compound; space group; system; theory; DFT-RPBE adsorption energy E_ads of O [eV]
SrPd3Zn2; P6/mmm; (0001) surface; ML-RPBE; 0.00
FeGa2; P6222; (11-20) surface; ML-RPBE; -0.05